Values estimated by a neural network for real and hypothetical materials (not simulated directly).

Compound & Method & Remark & Result \\
\hline
In0.25Ga0.75As0.3125Sb0.6875/GaAs0.125Sb0.875 on In0.125Al0.875Sb(001) & ML-HSE06 + spin-orbit coupling & this method failed a lab check & VBM of In0.25Ga0.75As0.3125Sb0.6875 relative to GaAs0.125Sb0.875 -0.07 eV \\
HgZnSe (Hg fraction 0.25)/ZnCdSe (Zn fraction 0.9375) (substrate: GaAs(001)) & ML-HSE06 + spin-orbit coupling & this method failed a lab check & VBM of Hg0.25Zn0.75Se relative to Zn0.9375Cd0.0625Se 0.24 eV \\
InGaN (In fraction 0.375)/In0.125Al0.4375Ga0.4375N (substrate: ZnO(10−10)) & ML-HSE06 + spin-orbit coupling & this method failed a lab check & VBM of In0.375Ga0.625N relative to In0.125Al0.4375Ga0.4375N 0.40 eV \\
GaAsSb (Sb fraction 0.6875)/GaAsP (P fraction 0.25) (substrate: InP(001)) & ML-HSE06 + spin-orbit coupling & this method failed a lab check & VBM of GaAs0.3125Sb0.6875 relative to GaAs0.75P0.25 0.44 eV \\
In0.125Ga0.875As0.3125P0.6875/AlAs0.625P0.375 on Al0.4375Ga0.5625As(001) & ML-HSE06 + spin-orbit coupling & this method failed a lab check & VBM of In0.125Ga0.875As0.3125P0.6875 relative to AlAs0.625P0.375 0.46 eV \\
InGaP (In fraction 0.5)/InGaAs (In fraction 0.5) (substrate: In0.3125Al0.6875As(001)) & ML-HSE06 + spin-orbit coupling & this method failed a lab check & VBM of In0.5Ga0.5P relative to In0.5Ga0.5As -0.41 eV \\
In0.375Ga0.625As0.8125P0.1875/In0.75Ga0.25As0.5625P0.4375 (substrate: In0.5625Al0.4375As(001)) & ML-HSE06 + spin-orbit coupling & this method failed a lab check & VBM of In0.375Ga0.625As0.8125P0.1875 relative to In0.75Ga0.25As0.5625P0.4375 0.19 eV \\
GaAs0.5625Sb0.4375/Al0.0625Ga0.9375As0.75Sb0.25 on InP(001) & ML-HSE06 + spin-orbit coupling & this method failed a lab check & VBM of GaAs0.5625Sb0.4375 relative to Al0.0625Ga0.9375As0.75Sb0.25 0.08 eV \\
In0.8125Ga0.1875As0.1875P0.8125/In0.0625Al0.625Ga0.3125As0.1875Sb0.8125 (substrate: InP(001)) & ML-HSE06 + spin-orbit coupling & this method failed a lab check & VBM of In0.8125Ga0.1875As0.1875P0.8125 relative to In0.0625Al0.625Ga0.3125As0.1875Sb0.8125 -0.80 eV \\
Hg0.0625Cd0.9375S/InAs0.1875P0.8125 on InP(001) & ML-HSE06 + spin-orbit coupling & this method failed a lab check & VBM of Hg0.0625Cd0.9375S relative to InAs0.1875P0.8125 -0.94 eV \\
GaSb/ZnCdSe (Zn fraction 0.0625) (substrate: CdSe0.875Te0.125(001)) & ML-HSE06 + spin-orbit coupling & this method failed a lab check & VBM of GaSb relative to Zn0.0625Cd0.9375Se 1.40 eV \\
GaSb/InAlAs (In fraction 0.6875) (substrate: AlAs0.3125Sb0.6875(001)) & ML-HSE06 + spin-orbit coupling & this method failed a lab check & VBM of GaSb relative to In0.6875Al0.3125As 0.83 eV \\
InPSb (Sb fraction 0.4375)/InAs (substrate: GaAs0.875Sb0.125(001)) & ML-HSE06 + spin-orbit coupling & this method failed a lab check & VBM of InP0.5625Sb0.4375 relative to InAs 0.36 eV \\
AlN/InAlN (In fraction 0.25) (substrate: ZnO(0001)) & ML-HSE06 + spin-orbit coupling & this method failed a lab check & VBM of AlN relative to In0.25Al0.75N -0.21 eV \\
ZnSe0.5625Te0.4375/AlAs0.5625Sb0.4375 on Zn0.25Cd0.75Se(001) & ML-HSE06 + spin-orbit coupling & this method failed a lab check & VBM of ZnSe0.5625Te0.4375 relative to AlAs0.5625Sb0.4375 -0.41 eV \\
GaAsSb (Sb fraction 0.0625)/GaAs (substrate: In0.3125Ga0.6875P(001)) & ML-HSE06 + spin-orbit coupling & this method failed a lab check & VBM of GaAs0.9375Sb0.0625 relative to GaAs 0.13 eV \\
Ge/Al0.4375Ga0.5625As0.8125P0.1875 (substrate: GaAs(110)) & ML-HSE06 + spin-orbit coupling & this method failed a lab check & VBM of Ge relative to Al0.4375Ga0.5625As0.8125P0.1875 0.95 eV \\
Al0.6875Ga0.3125As0.6875P0.3125/AlGaP (Al fraction 0.75) (substrate: ZnSe(001)) & ML-HSE06 + spin-orbit coupling & this method failed a lab check & VBM of Al0.6875Ga0.3125As0.6875P0.3125 relative to Al0.75Ga0.25P 0.29 eV \\
In0.1875Al0.125Ga0.6875As0.9375P0.0625/InGaP (In fraction 0.9375) (substrate: InP(001)) & ML-HSE06 + spin-orbit coupling & this method failed a lab check & VBM of In0.1875Al0.125Ga0.6875As0.9375P0.0625 relative to In0.9375Ga0.0625P 0.46 eV \\
In0.75Al0.25As0.375Sb0.625/Zn0.375Mg0.625Se0.875Te0.125 on GaSb(110) & ML-HSE06 + spin-orbit coupling & this method failed a lab check & VBM of In0.75Al0.25As0.375Sb0.625 relative to Zn0.375Mg0.625Se0.875Te0.125 1.60 eV \\
In0.5625Ga0.4375As/In0.5Ga0.5P on GaAs(001) & ML-HSE06 + spin-orbit coupling & this method failed a lab check & VBM of In0.5625Ga0.4375As relative to In0.5Ga0.5P 0.67 eV \\
GaAsSb (Sb fraction 0.4375)/Al0.5625Ga0.4375As0.9375P0.0625 (substrate: AlP0.8125Sb0.1875(110)) & ML-HSE06 + spin-orbit coupling & this method failed a lab check & VBM of GaAs0.5625Sb0.4375 relative to Al0.5625Ga0.4375As0.9375P0.0625 1.01 eV \\
CdS/CdSSe (Se fraction 0.375) (substrate: ZnTe(110)) & ML-HSE06 + spin-orbit coupling & this method failed a lab check & VBM of CdS relative to CdS0.625Se0.375 -0.17 eV \\
In0.5Ga0.5As/AlAs0.4375Sb0.5625 on InAs0.625P0.375(001) & ML-HSE06 + spin-orbit coupling & this method failed a lab check & VBM of In0.5Ga0.5As relative to AlAs0.4375Sb0.5625 0.11 eV \\
InAlP (In fraction 0.5625)/In0.5Ga0.5As0.5P0.5 (substrate: In0.1875Al0.8125As(001)) & ML-HSE06 + spin-orbit coupling & this method failed a lab check & VBM of In0.5625Al0.4375P relative to In0.5Ga0.5As0.5P0.5 -0.49 eV \\
HgMgS (Hg fraction 0.625)/Al0.6875Ga0.3125As0.5625P0.4375 (substrate: GaAs(110)) & ML-HSE06 + spin-orbit coupling & this method failed a lab check & VBM of Hg0.625Mg0.375S relative to Al0.6875Ga0.3125As0.5625P0.4375 -0.64 eV \\
InAlAs (In fraction 0.125)/AlAsSb (Sb fraction 0.625) (substrate: Si0.59Ge0.41(001)) & ML-HSE06 + spin-orbit coupling & this method failed a lab check & VBM of In0.125Al0.875As relative to AlAs0.375Sb0.625 -0.83 eV \\
ZnMgSe (Zn fraction 0.75)/AlPSb (Sb fraction 0.625) (substrate: InAs(001)) & ML-HSE06 + spin-orbit coupling & this method failed a lab check & VBM of Zn0.75Mg0.25Se relative to AlP0.375Sb0.625 -1.02 eV \\
Si0.78125Ge0.125Sn0.09375/ZnS0.3125Se0.625Te0.0625 (substrate: AlP0.625Sb0.375(001)) & ML-HSE06 + spin-orbit coupling & this method failed a lab check & VBM of Si0.78125Ge0.125Sn0.09375 relative to ZnS0.3125Se0.625Te0.0625 0.96 eV \\
Zn0.75Cd0.25S0.8125Se0.1875/SiGe (Ge fraction 0.25) (substrate: Si0.5Ge0.5(001)) & ML-HSE06 + spin-orbit coupling & this method failed a lab check & VBM of Zn0.75Cd0.25S0.8125Se0.1875 relative to Si0.75Ge0.25 -1.27 eV \\
In0.5625Al0.4375As0.4375P0.5625/InAlP (In fraction 0.5625) (substrate: In0.875Al0.125As(001)) & ML-HSE06 + spin-orbit coupling & this method failed a lab check & VBM of In0.5625Al0.4375As0.4375P0.5625 relative to In0.5625Al0.4375P 0.11 eV \\
In0.8125Ga0.1875As0.0625P0.9375/In0.5Ga0.5As0.6875P0.3125 (substrate: GaAs(001)) & ML-HSE06 + spin-orbit coupling & this method failed a lab check & VBM of In0.8125Ga0.1875As0.0625P0.9375 relative to In0.5Ga0.5As0.6875P0.3125 -0.31 eV \\